Estimated by a model fitted to DFT

Compound  Method  Remark  Work of separation [J/m²]
WSi2(001) (I4/mmm) on top of SrMg2N2(10-11) (P-3m1)  estimated r2SCAN+rVV10  this method failed a lab check: work of separation  1.25
TaRuSb(110) (F-43m) on top of HfSe3(001) (P21/m)  estimated r2SCAN+rVV10  -  1.43
MoS2(0001) (R3m) on top of AlInN2(010) (Pmc21) [wurtzite (10-10)]  estimated r2SCAN+rVV10  -  0.66
Cr(110)–B-terminated MoB2(0001) interface  estimated r2SCAN+rVV10  this method has passed no lab check, and failed one on pairs that react  4.84
Pa-3 CoS2(100) on I-42d ZnSnP2(100)  estimated r2SCAN+rVV10  this method failed a lab check: work of separation  0.96
YIr2(110) (Fd-3m) on top of VIr3(110) (Pm-3m)  estimated r2SCAN+rVV10  -  5.62
BaCu2Se2(101) (Pnma) on top of CaAgAs(10-10) (P-62m)  estimated r2SCAN+rVV10  -  1.54
Nb3Au(100) (Pm-3n) on top of ZrRu(100) (Pm-3m)  estimated r2SCAN+rVV10  -  4.91
Cu(100) (Fm-3m) on top of PbSe(100) (Fm-3m)  estimated r2SCAN+rVV10  this method failed a lab check: work of separation  1.36
Im-3m W(100) on R-3m RbSmSe2(10-14)  estimated r2SCAN+rVV10  this method failed a lab check: work of separation  1.81
YGe(010) (Cmcm) on top of YNi2(111) (Fd-3m)  estimated r2SCAN+rVV10  -  2.56
Pmc21 ScAlN2(110) [wurtzite (10-10)] on F-43m CdS(110)  estimated r2SCAN+rVV10  -  1.3